Compound & Functional & Remark & Electron injection barrier [eV] \\
\hline
MgIr₂ on a β-Ga₂O₃(100) substrate & ML-r²SCAN with HSE06 band edges & this method failed a lab check & 0.27 \\
LaTe on a GaP(100) substrate & ML-r²SCAN with HSE06 band edges & this method failed a lab check & 1.08 \\
Tb on 6H-SiC(0001) & ML-r²SCAN with HSE06 band edges & this method failed a lab check; 4f levels left out & 0.91 \\
NbN on a ZnS(110) substrate & ML-r²SCAN with HSE06 band edges & this method failed a lab check & 1.40 \\
YGe on an InGaAs₂(110) substrate & ML-r²SCAN with HSE06 band edges & this method failed a lab check & -0.20 \\
PtGe on CdZnTe2(110) & ML-r²SCAN with HSE06 band edges & this method failed a lab check & 0.70 \\
RuAl on an InGaP₂(110) substrate & ML-r²SCAN with HSE06 band edges & this method failed a lab check & 0.88 \\
LaPb₃ on a Si(110) substrate & ML-r²SCAN with HSE06 band edges & this method failed a lab check & 0.57 \\
NbRh on a Ge(110) substrate & ML-r²SCAN with HSE06 band edges & this method failed a lab check & 0.57 \\
Ni3Sb on GaSb(110) & ML-r²SCAN with HSE06 band edges & this method failed a lab check & 0.35 \\
YPt₃ on a GaN(0001) substrate & ML-r²SCAN with HSE06 band edges & this method failed a lab check & 1.39 \\
Nb3Ir on β-Ga2O3(001) & ML-r²SCAN with HSE06 band edges & this method failed a lab check & 0.04 \\
Ru on 4H-SiC(000-1) & ML-r²SCAN with HSE06 band edges & this method failed a lab check & 1.24 \\
Ti₂Pd₃ on a 4H-SiC(0001) substrate & ML-r²SCAN with HSE06 band edges & this method failed a lab check & 1.43 \\
Mg2Er on N-terminated diamond(001) & ML-r²SCAN with HSE06 band edges & this method failed a lab check; 4f levels left out & 3.54 \\
MgAu on an InGaAs₂(001) substrate & ML-r²SCAN with HSE06 band edges & this method failed a lab check & -0.12 \\
YNi on an AlGaSb₂(001) substrate & ML-r²SCAN with HSE06 band edges & this method failed a lab check & 0.20 \\
La2Sn5 on AlGaN2(10-10) & ML-r²SCAN with HSE06 band edges & this method failed a lab check & 1.89 \\
LaPb₃ on a diamond(100) substrate & ML-r²SCAN with HSE06 band edges & this method failed a lab check & 4.41 \\
TiCu on a GaN(10-10) substrate & ML-r²SCAN with HSE06 band edges & this method failed a lab check & 0.57 \\
AuSb2 on BAs(001) & ML-r²SCAN with HSE06 band edges & this method failed a lab check & 1.25 \\
Mg3La on AlAs(001) & ML-r²SCAN with HSE06 band edges & this method failed a lab check & 0.46 \\
Y₅Sn₃ on a diamond(110) substrate & ML-r²SCAN with HSE06 band edges & this method failed a lab check & 4.13 \\
ZrRuSi on an InP(110) substrate & ML-r²SCAN with HSE06 band edges & this method failed a lab check & 0.28 \\
CaMg2 on diamond(110) & ML-r²SCAN with HSE06 band edges & this method failed a lab check & 4.10 \\
Ti₅Ge₃ on a β-Ga₂O₃(010) substrate & ML-r²SCAN with HSE06 band edges & this method failed a lab check & 0.17 \\
YRh on a GaAs(110) substrate & ML-r²SCAN with HSE06 band edges & this method failed a lab check & 0.47 \\
TaAl₃ on a H-terminated diamond(100) substrate & ML-r²SCAN with HSE06 band edges & this method failed a lab check & 4.86 \\
Zr₂Ga on a β-Ga₂O₃(100) substrate & ML-r²SCAN with HSE06 band edges & this method failed a lab check & 0.11 \\
CaGe2 on AlN(10-10) & ML-r²SCAN with HSE06 band edges & this method failed a lab check & 2.41 \\
Ta on a GaN(000-1) substrate & ML-r²SCAN with HSE06 band edges & this method failed a lab check & 0.70 \\
NbIr on CdSe(10-10) & ML-r²SCAN with HSE06 band edges & this method failed a lab check & -0.15 \\